Machine-learning estimates for possibly hypothetical materials (not first-principles results):

Calculations on Tc3Cu on amorphous HfO2 with 2 O/nm² between them with ML-DFT-r2SCAN (remark: a learned potential made the glass) yield an unrelaxed interfacial separation energy per unit area of 2.47 J m-2.

With ML-DFT-r2SCAN, we obtain for Al₃Pb/SiO₂ (remark: a learned potential made the glass) an unrelaxed interfacial separation energy per unit area of 0.28 J m-2.

With ML-DFT-r2SCAN, we obtain for crystalline Nb₃MoN₄/HfO₂, with 4.5 interfacial O atoms per nm² (remark: a learned potential made the glass) an unrelaxed interfacial separation energy per unit area of 4.30 J m-2.

With ML-DFT-r2SCAN, we obtain for crystalline Au₃Ni/ZrO₂, with 4.5 interfacial O atoms per nm² (remark: a learned potential made the glass) an unrelaxed interfacial separation energy per unit area of 2.29 J m-2.

Calculations on Mn₃Al/Al₂O₃ with ML-DFT-r2SCAN (remark: a learned potential made the glass) yield an unrelaxed interfacial separation energy per unit area of 1.63 J m-2.

With ML-DFT-r2SCAN, we obtain for Cu₃Ag/SiO₂ (remark: a learned potential made the glass) an unrelaxed interfacial separation energy per unit area of 0.34 J m-2.

With ML-DFT-r2SCAN, we obtain for largely disordered ZnLu on amorphous HfO2 (remark: a learned potential made the glass) an unrelaxed interfacial separation energy per unit area of 3.89 J m-2.

With ML-DFT-r2SCAN, we obtain for Ni₃Zr/SiO₂ (remark: a learned potential made the glass) an unrelaxed interfacial separation energy per unit area of 1.35 J m-2.